These calculated values have been blurred a little, so none is exact.

We report the approximate r2SCAN+rVV10 with HSE06 band edges electron injection barrier for Bi(0001) on CaZrO3(001) (orthorhombic perovskite structure) as about 2.5 eV.
Approximate r2SCAN+rVV10 with HSE06 band edges puts the electron injection barrier for P63/mmc Tc(10-10) on C2/c LiTa3O8(010) (remark: this method failed a lab check: a barrier's change between two metals on one substrate) at about 1.23 eV.
Within the approximate r2SCAN+rVV10 with HSE06 band edges approximation, the electron injection barrier for TlBiTe₂ (0001) covered by Mo₂GaC (0001) (remark: this method failed a lab check: a barrier's change between two metals on one substrate) takes the value about -0.43 eV.
With exchange and correlation described by approximate r2SCAN with hybrid band edges, the conduction band offset (CBO, the insulator relative to the semiconductor) for a film of a-Hf₀.₉Si₀.₁O₂ on 1L-WSe₂ (remark: a learned potential made the glass; this method failed its lab check) is about 1.56 eV.
Density functional theory with approximate r2SCAN+rVV10 with HSE06 band edges puts the electron injection barrier for the Pd (111)–Li₂SiO₃ (100) interface at about 3.79 eV.
Approximate r2SCAN+rVV10 with HSE06 band edges predicts the electron injection barrier for tetragonal PbTiO₃ (100) covered by CuTe (001) (remark: this method failed a lab check: a barrier's change between two metals on one substrate) to be 2.02 eV.
Method: approximate r2SCAN with HSE06 band edges; property: electron injection barrier; structure: TaGe2 on AlN(0001) (remark: this method failed its lab check); value: about 2.2 eV.
If you need the electron injection barrier for the TiPt₃/4H-SiC (0001) contact (remark: this method failed its lab check), approximate r2SCAN with HSE06 band edges gives 1.80 eV.
Our approximate r2SCAN with HSE06 band edges estimate of the electron injection barrier for CoSn2 on GaP(110) (remark: this method failed its lab check) is 0.9 eV.
The approximate r2SCAN with HSE06 band edges electron injection barrier for ZrNi2Ga on AlSb(001) (remark: this method failed its lab check) is 0.92 eV.
Approximate r2SCAN+rVV10 with HSE06 band edges predicts the electron injection barrier for the Ag (111)–CaSnO₃ (001) interface to be about 0.81 eV.
Within approximate r2SCAN+rVV10 with HSE06 band edges, the electron injection barrier for LaInO₃ (110) covered by HfH₂ (101) (remark: this method failed a lab check: a barrier's change between two metals on one substrate) comes to 1.08 eV.
Within the approximate r2SCAN with hybrid band edges approximation, the conduction band offset (CBO, the insulator relative to the semiconductor) for a film of a-Y₀.₉Nb₀.₁O₁.₆ on GaN (remark: a learned potential made the glass; this method failed a lab check: barrier for electrons) takes the value 1.75 eV.
Turning to the HfGe/ZnO (000-1) contact (remark: this method failed its lab check), the approximate r2SCAN with HSE06 band edges electron injection barrier amounts to 0.10 eV.
The value we adopt for the approximate r2SCAN with HSE06 band edges electron injection barrier of the V₃Sn/diamond (111) contact (remark: this method failed its lab check) is about 3.6 eV.
